Estimates, from a fitted model

# ML-estimated fundamental band gap [electron-volts]; ML-estimated static dielectric constant; ML-estimated thermal conductivity [W m⁻¹ K⁻¹]
LiTi0.5P0.5Cu3Se4: 1.3 10 1.2
Sn2Se3: 0.78 25 1.3
Eu2 Fe1 O7 Ta1: 2.7 27 3.4
Bi1 Cl6 Cs2 Rb1: 3.3 10 0.38
Rb0.2Cs0.8Cl [Pm-3m]: 8.0 6.8 0.70
Ca1 Mg2 P2: 2.1 13 6.7
Ag1 Al2 Cu1 Se1 Te3: 2.2 9 1.1
Ba2MnGe2S6O [P-421m]: 3.2 9 1.1
Rb2Ge0.99Ga0.01As2S6: 2.2 11 0.9
Hg2 S4 Se1 Zn3: 1.7 13 1.0
Al5 Cd4 Rb1 Se12: 2.6 9 1.0
WSe1.32Te0.68: 1.3 14 13
CaI2O8: 3.5 9 2.2
As2 Ba1 Ca1 Mg1 [Cmc21]: 1.4 16 1.4
Ba1 F1 Ir1 S2: 1.6 12 2.2
Ag3 Se3 Y1 [R-3]: 1.1 16 0.48